Machine-learning estimates for materials that may not exist (not calculations)

[ML-GW (G0W0 from r²SCAN)] Ca3 Mg1 O4 [I-43m]: predicted energy gap = 6.76 eV
[ML-HSE06] Bi1 Ge1 Rh2 Zr1 [P4/nmm]: predicted energy gap = 0.00 eV
[ML-HSE06] Be2 F6 Zn1 [Ibam]: predicted energy gap = 8.42 eV
[ML-HSE06] Fe3 Ni6 S8 [Imm2]: predicted energy gap = 0.00 eV
[ML-HSE06] Ba12 N1 P6 [R-3]: predicted energy gap = 0.00 eV
[ML-HSE06] CuTa2(As2O7)3 [P-1]: predicted energy gap = 4.22 eV
[ML-HSE06] Bi1 Si2 Te2 [R-3m]: predicted energy gap = 0.00 eV
[ML-G0W0 with spin-orbit coupling] Ge1 K2 O1 S2 [Cmc21]: predicted energy gap = 4.99 eV
[ML-HSE06] CaGa2Se4 (calcium selenogallate) [P2/m]: predicted energy gap = 2.39 eV
[ML-HSEsol] Au5 Na3 S4 [R-3m]: predicted energy gap = 2.62 eV
[ML-HSE06] ordered PdSe0.5S0.5 [C2/c]: predicted energy gap = 0.17 eV
[ML-HSE06] F9 Tb1 Te1 Tl2 [Ibam] (remark: 4f levels left out): predicted energy gap = 4.89 eV
[ML-HSE06] Au7 Bi1 Pb1 Sb1 [Fddd]: predicted energy gap = 0.00 eV
[ML-HSE06] BaAgAuSe2 [Cmme]: predicted energy gap = 1.42 eV
[ML-HSE06] K3 Mo2 Na1 S8 [Pnma]: predicted energy gap = 2.23 eV
[ML-GW (G0W0 from r²SCAN)] Fe1 Ni1 O4 Rh1 [Imma]: predicted energy gap = 1.59 eV
[ML-HSE06] I1 Ir1 Se1 [Cmcm]: predicted energy gap = 1.04 eV
[ML-HSE06] C8H2Br4S2 [C2/c]: predicted energy gap = 3.46 eV
[ML-HSE06] Ag4 O4 V1 [P-6m2]: predicted energy gap = 0.00 eV
[ML-HSE06] As2 K4 Si3 Sn3 [I4/mmm]: predicted energy gap = 1.36 eV
[ML-HSE06] Al24 Ge4 O48 Ti1 Zr1 [P2]: predicted energy gap = 4.78 eV
[ML-HSE06] Au8 N14 Sn3 Zn3 [P-1]: predicted energy gap = 1.00 eV
[ML-HSE06] As8 In1 Na8 O32 Sr7 [P1]: predicted energy gap = 1.83 eV
[ML-HSE06] Bi23 Ge2 Sn23 [P3m1]: predicted energy gap = 0.00 eV